According to ML-DFT-r2SCAN, WCa3O6 [Cmc21, no. 36] has a hole mass of 4.2 m₀.